VScLa2S6 (space group P2_1/c) / ML-vdW-DF3-opt2 / predicted band gap: 0.09 eV
CdSnBi2 (space group I-42d) / ML-r²SCAN+rVV10 / bulk modulus: 37.5 GPa
Zn0.1875Cd0.8125S0.0625Se0.9375/InAs interface on InP(110) / ML-HSE06+SOC (remark: this method failed a lab check) / electron barrier from the first layer into the second: -0.19 eV
Tl2PuO4F2 (space group C2/m) / ML-r²SCAN+rVV10 / mean electron mass: 13.6 electron masses
YNiSb(110)/Y2S2Te(103) [I4/mmm] / ML-r²SCAN+rVV10 with HSE06 band edges / valence offset (film less substrate): 1.01 eV
EuYSc3Si6Ir9 (space group P2_1/c) / ML-PBEsol+SOC / resistivity at 300 K: 82 μΩ cm
RbMnMo2O8 (space group C2/m) / ML-r²SCAN+U / shear modulus: 16.7 GPa
Sr2La5 (space group P312) / ML-r²SCAN / shear modulus: 11.1 GPa
RhLa (space group Cmcm) / ML-r²SCAN (remark: without LO-TO splitting) / top optical phonon: 132 cm⁻¹
TlAlTi3Y3N2 (space group Pm) / ML-r²SCAN / plasma frequency: 1.91 eV
CuZn3(112) slab (space group P4/mmm) / ML-r²SCAN / work function: 4.48 eV
Y2Ag3BiF12 (space group P4/nmm) / ML-r²SCAN / shear modulus: 25.0 GPa
Sr3P2H4 (space group Pna21) / ML-r²SCAN+rVV10 / hole mass: 1.00 m_e
SrHfO3(010)/WSe2(0001) / ML-r²SCAN+rVV10 with HSE06 band edges / valence offset (film less substrate): -1.46 eV
PbThSb(111) slab (space group P4/nmm) / ML-RPBE / work function: 3.62 eV
PtO2(100) with a Cu3Al(001) overlayer / ML-r²SCAN+rVV10 (remark: this method failed a lab check) / work of separation: 3.62 J/m²